Estimates, from a fitted model

# ML-estimated c lattice parameter [angstroms]; ML-estimated Debye temperature [K]; ML-estimated formation enthalpy [eV per atom]
SrIn₁₁ (I4₁/amd) = 7.44 148 -0.17
LiTl₃W₂O₈ (P6₃mc) = 9.09 175 -1.8
Nb₁.₅Ru₀.₅ (P4/mmm) = 5.68 384 -0.22
LaSc₂Ru₂ (I4/mmm) = 10.94 233 -0.46
SrAuI (P6₃/mmc) = 9.67 141 -1.2
LiCrSe₂ (R3̄m) = 16.71 290 -1.0
Ba₆Ru₂PdCl₂O₁₂ (P3̄m1) = 11.99 252 -2.3
YNbFe11 (I4/mmm) = 5.74 396 -0.05
HoGe₂Mo₁₀ (P4/nmm) = 5.70 398 -0.17
HfCrGe (I4/mmm) = 7.72 353 -0.53
Ca5W2Ru2O15 (P-3m1) = 8.71 440 -2.6
NdNi₁₀W₂ (I4/mmm) = 8.03 362 -0.14
Ge₃N₈ (P6₃/m) = 6.37 460 0.23
YbAlTe (P6̄2m) = 6.89 206 -1.1
BaNaI3Pd (P63/mmc) = 10.46 130 -1.4
NaSbW2O8 (P-3m1) = 10.51 282 -2.1
Dy0.8Ce0.2Fe4Si2 (P42/mnm) = 4.993 434 -0.46
YH₃CSeO₇ (P4₁) = 10.35 356 -1.7
LiTiCl₆ (R3) = 17.86 238 -1.7
HgBr₂F₈ (P4/mcc) = 9.56 158 -1.0
KSr2Ni2F9 (R-3m) = 15.91 383 -3.2
Sb₆Te₇ (P3̄m1) = 27.32 169 -0.12
PbRu₂O₆ (P3̄1m) = 5.10 300 -1.1
GaN0.9Sb0.1 (P63mc) = 8.55 541 -0.55
Sr₀.₄Ca₀.₆FeO₂ (P4/mmm) = 5.30 435 -2.3
Gd₀.₁Ce₀.₉BaMn (P6̄2m) = 7.14 130 -0.02
Tb₃InTeO₉ (P6₃) = 9.19 424 -2.9
SrCa₂(MnP)₆ (I4/mmm) = 9.46 348 -0.9
Ti₀.₆Mn₀.₄P (P6₃/mmc) = 7.93 558 -1.0
RbMgSb (P63/mmc) = 8.57 217 -0.65
ErNiFe₄Ge₂ (R3̄m) = 10.32 354 -0.36
BaSmTe3 (R-3c) = 17.70 168 -1.7